# Estimates from a network trained on simulations for known or invented materials (not calculations)

With ML-r2SCAN, we obtain for the (101̄4) facet of MnCu₄O₂ (R3̄, no. 148) an Ead of C using r²SCAN of 3.3 eV.

With ML-r2SCAN, we obtain for CsRb₂Na₂TcO₆ (C2/m, no. 12) a ΔHf of -1.7 eV per atom.

Calculations on the (010) facet of K₂CaSiO₄ (Pmn2₁, no. 31) with ML-r2SCAN yield an ionization energy of 3.7 eV.

Calculations on amorphous Zr64H36 at 2.452 g/cm³ with ML-r2SCAN+rVV10 (remark: a learned potential made the glass) yield a Young's modulus E of 108 GPa.

Calculations on Zr₅Ru₄S₅ (P4/n, no. 85) with ML-r2SCAN+rVV10 yield a compression modulus of 158 GPa.

Calculations on β-Al0.25In0.5Ga1.25O3/β-Al1.25Ga0.75O3 on β-Al1.25In0.5Ga0.25O3(010) with an ML model of a dielectric-dependent hybrid + spin-orbit coupling (remark: this method failed a lab check) yield a valence band offset Ev(β-Al₀.₂₅In₀.₅Ga₁.₂₅O₃) − Ev(β-Al₁.₂₅Ga₀.₇₅O₃) of 0.2 eV.

Calculations on ML SnS₂ supported on Mo(110) with ML-r2SCAN+rVV10 yield an unrelaxed work of adhesion of 7.7 J/m^2.

Calculations on a neutral Au vacancy in Hf3Au4Sn4 (I-42m) (Au-rich) with ML-r2SCAN yield a formation energy E_f of 2.3 eV.

Calculations on amorphous Al36Si33Sc31 oxide with ML-r2SCAN (remark: a learned potential made the glass) yield a ΔEf of -3.2 eV per atom.

Calculations on Ba₂CoTiO₆ (C2/m, no. 12) with ML-r2SCAN+U yield an estimated Eg of 1.0 eV.

Calculations on VO(AsO₄) (P4₂mc, no. 105) with ML-r2SCAN (remark: without LO-TO splitting) yield a maximum zone-center phonon frequency (no LO-TO splitting) of 1045 1/cm.

Calculations on the Pt₅Ga₃–diamond(111) interface with ML-r2SCAN with HSE06 band edges (remark: this method failed a lab check) yield a Schottky barrier height for electrons of 4.4 eV.

With ML-r2SCAN, we obtain for a neutral Ca vacancy in CaZn11 (I41/amd) (Ca-rich) a formation energy E_f of 2.9 eV.

Calculations on melt-quenched amorphous B₉Fe₇₉Ge₅Zn₇ with ML-r2SCAN (remark: a learned potential made the glass; the modulus is about 15% above a fully relaxed glass's) yield a Young's modulus E of 139 GPa.

Calculations on the (111) surface of TaNi3 (Pm-3m) with ML-RPBE yield an energy of adsorption of CO (GGA-RPBE) of -1.4 eV.

With ML-r2SCAN, we obtain for Ba₃BiRh₂O₉ (P3̄m1, no. 164) (remark: without LO-TO splitting) a maximum zone-center phonon frequency (no LO-TO splitting) of 637 1/cm.

Calculations on melt-quenched amorphous Co₇₉Hf₂₁ with ML-r2SCAN (remark: a learned potential made the glass) yield an energy of formation of -0.1 eV per atom.

With ML-r2SCAN+rVV10, we obtain for glassy Al₇₉H₈N₁₃ (density 2.924 g/cm³) (remark: a learned potential made the glass) a Young's modulus E of 176 GPa.

Calculations on KPbInMoO₆ (R3, no. 146) with ML-r2SCAN (remark: without LO-TO splitting) yield a maximum zone-center phonon frequency (no LO-TO splitting) of 838 1/cm.

With ML-r2SCAN, we obtain for Zr3N4 (I-43d) an ε∞ (r2SCAN) of 11.

With ML-r2SCAN+rVV10, we obtain for P63/m Nb3Se4(10-10) on Pmn21 Te2SO7(010) (remark: this method failed a lab check) an ideal work of separation of 0.7 J/m^2.

With ML-HSE06 + spin-orbit coupling, we obtain for In0.1875Ga0.8125P/In0.1875Ga0.8125As on GaAs(001) (remark: this method failed a lab check) a conduction band offset Ec(In₀.₁₈₇₅Ga₀.₈₁₂₅As) − Ec(In₀.₁₈₇₅Ga₀.₈₁₂₅P) of -0.4 eV.

Calculations on LiCuAsO₄ (P4₂/m, no. 84) with ML-r2SCAN+U yield a mh* of 10 m₀.

With ML-r2SCAN with HSE06 band edges, we obtain for O vacancy in LuO(OH) (P21/m) (in the growth that favours it most) (remark: further charges may be stable) a defect formation energy at mid-gap of 1.9 eV.

With ML-HSE06, we obtain for SrLiMg₃Al₂N₅ (P3₂21, no. 154) an electronic dielectric constant of 4.6.

Calculations on aluminum replacing hafnium in HfO₂ (Pbca, no. 61) (in the growth that favours it most) with ML-r2SCAN with HSE06 band edges (remark: further charges may be stable) yield a defect formation energy at mid-gap of 1.2 eV.

With ML-r2SCAN, we obtain for Zn₆Ru₂Pt₃ (Cmm2, no. 35) an estimated Eg of 0.0 eV.

Calculations on the Ta₅Sb₄–ZnO(101̄0) interface with ML-r2SCAN yield an interfacial energy of 0.1 J/m^2.

With ML-r2SCAN, we obtain for Zr3Cu4Si2 on c-BN(001) an interfacial energy of 3.3 J/m^2.

Calculations on C28H22F4O4 (P-1) with ML-r2SCAN+rVV10 yield a conduction-band effective mass of 7 m₀.

Calculations on glassy Al₀.₆₅Zn₀.₃₅O₁.₃₂₅ with ML-r2SCAN+rVV10 (remark: a learned potential made the glass) yield a Young's modulus E of 126 GPa.

Calculations on an orthorhombic Cu₂SnTe₃(010) contact to cubic ZnGa₂O₄(111), fit 2 with ML-r2SCAN+rVV10 with HSE06 band edges (remark: this method failed a lab check) yield a Schottky barrier height for electrons of 1.6 eV.